Surrogate-model predictions

* Pb (100) on NaBr (100): ML-estimated r2SCAN+rVV10 (remark: this method failed a lab check: work of separation) work of separation 0.3 J/m2
* ScPt (110) on ScRh<sub>3</sub> (110): ML-estimated r2SCAN+rVV10 work of separation 3.8 J/m2
* Pm-3m Pd3Sn(111) on Fm-3m SrCl2(111): ML-estimated r2SCAN+rVV10 (remark: this method failed a lab check: work of separation) work of separation 0.5 J/m2
* BaNiO3(11-20) (P6_3/mmc) covered by Pd3B(110) (Pnma): ML-estimated r2SCAN+rVV10 (remark: this method failed a lab check: work of separation) work of separation 2 J/m2
* rhombohedral CuAlO<sub>2</sub> (01-12) on Ba<sub>3</sub>MgNb<sub>2</sub>O<sub>9</sub> (10-12): ML-estimated r2SCAN+rVV10 work of separation 1.3 J/m2
* Ag2BaSnSe4(001) (I222) covered by Nb3Sn(100) (Pm-3n): ML-estimated r2SCAN+rVV10 (remark: this method failed a lab check: work of separation) work of separation 2.3 J/m2
* NaBr (110) on MnF<sub>2</sub> (100): ML-estimated r2SCAN+rVV10 work of separation 0.4 J/m2
* Ta (100) on Zr<sub>2</sub>InN (0001): ML-estimated r2SCAN+rVV10 work of separation 3.6 J/m2
* NbSb<sub>2</sub> (001) on Ti<sub>3</sub>AlC (111): ML-estimated r2SCAN+rVV10 work of separation 3.7 J/m2
* Pnma NiGe(001) on Pm-3m NdCd(110): ML-estimated r2SCAN+rVV10 work of separation 2.4 J/m2
* LaZn<sub>5</sub> (10-10) on Ag (100): ML-estimated r2SCAN+rVV10 work of separation 2.1 J/m2
* Ni<sub>3</sub>Sn<sub>4</sub> (100) on TaP (103): ML-estimated r2SCAN+rVV10 work of separation 2.5 J/m2
* CuS<sub>2</sub> (110) on MnGa (001): ML-estimated r2SCAN+rVV10 work of separation 3.5 J/m2
* Pd<sub>4</sub>Se (100) on BaAg<sub>5</sub> (11-21): ML-estimated r2SCAN+rVV10 work of separation 2.9 J/m2
* P6/mmm YGa2(0001) on Pm-3n Nb3Te(111): ML-estimated r2SCAN+rVV10 work of separation 3.5 J/m2
* InAs (110) on NaO (10-10): ML-estimated r2SCAN+rVV10 work of separation 1.2 J/m2
* Sn (100) on TiPtGe (110): ML-estimated r2SCAN+rVV10 (remark: this method failed a lab check: work of separation) work of separation 2 J/m2
* FeSn (10-10) on TlSbTe<sub>2</sub> (0001): ML-estimated r2SCAN+rVV10 (remark: this method failed a lab check: work of separation) work of separation 0.7 J/m2
* TaRu (110) on Ti<sub>2</sub>AlC (0001): ML-estimated r2SCAN+rVV10 work of separation 5.1 J/m2
* Pnma Ir2Si(100) on Pm-3m HoHg(110): ML-estimated r2SCAN+rVV10 work of separation 3.7 J/m2
* LaMg<sub>2</sub> (111) on Ga<sub>4</sub>GeO<sub>8</sub> (20-1): ML-estimated r2SCAN+rVV10 (remark: this method failed a lab check: work of separation) work of separation 1.3 J/m2
* Cmcm ZrSi(001) on P63/mmc Pt2B(0001): ML-estimated r2SCAN+rVV10 work of separation 3.7 J/m2
* I222 Ag2BaSnS4(010) on R-3m RbHoS2(0001): ML-estimated r2SCAN+rVV10 work of separation 0.3 J/m2
* HfH<sub>2</sub> (101) on BaSiF<sub>6</sub> (11-20): ML-estimated r2SCAN+rVV10 (remark: this method failed a lab check: work of separation) work of separation 0.4 J/m2